Estimated by a model fitted to DFT

## α-quartz SiO2, nearest-neighbor pair of a Cu interstitial and a B_Si substitution
surrogate HSE06 results
complex binding energy with E_F at the valence band's top: 0.88 eV

## theta-Al2O3, C_O-Na_i complex
ML-predicted HSE06 results
binding energy (positive if they attract) (Fermi level at the conduction band's bottom): 1.44 eV